- Co(0001)/scheelite-type PbWO$_{4}$(001) interface: ML-r2SCAN+rVV10 (remark: this method failed a lab check) ideal work of separation 0.88 J/m2
- CuZn(110)/δ-MoN-type MoN(0001) interface: ML-r2SCAN+rVV10 (remark: this method failed a lab check) ideal work of separation 2.46 J/m2
- TiN(001) on WSi2(101) (molybdenum disilicide structure): ML-r2SCAN+rVV10 (remark: this method failed a lab check) ideal work of separation 1.81 J/m2
- Sn(100) on LiCl(001) (rock salt structure): ML-r2SCAN+rVV10 (remark: this method failed a lab check) ideal work of separation 0.25 J/m2
- Al(111)/Al-terminated 312 MAX-type Ti$_{3}$AlC$_{2}$(0001) interface: ML-r2SCAN+rVV10 (remark: this method failed a lab check) ideal work of separation 2.16 J/m2
- Co(0001)/scheelite-type SrMoO$_{4}$(001) interface: ML-r2SCAN+rVV10 (remark: this method failed a lab check) ideal work of separation 0.85 J/m2
- V(110)/anti-CdI2-type Ta$_{2}$C(0001) interface: ML-r2SCAN+rVV10 (remark: this method failed a lab check) ideal work of separation 5.54 J/m2
- CoAl(110)/wurtzite-type GaN(10$\bar{1}$0) interface: ML-r2SCAN+rVV10 (remark: this method failed a lab check) ideal work of separation 2.23 J/m2
- K(110) on AlF3(11−20) (rhombohedral trifluoride structure): ML-r2SCAN+rVV10 (remark: this method failed a lab check) ideal work of separation 0.52 J/m2
- Pd(111)/Ta-terminated CuAl2-type Ta$_{2}$B(001) interface: ML-r2SCAN+rVV10 (remark: this method failed a lab check) ideal work of separation 5.52 J/m2
- Au(111)/Al-terminated 211 MAX-type Nb$_{2}$AlC(0001) interface: ML-r2SCAN+rVV10 (remark: this method failed a lab check) ideal work of separation 3.28 J/m2
- Ta(110)/Hf-terminated aluminium diboride-type HfB$_{2}$(0001) interface: ML-r2SCAN+rVV10 (remark: this method failed a lab check) ideal work of separation 4.86 J/m2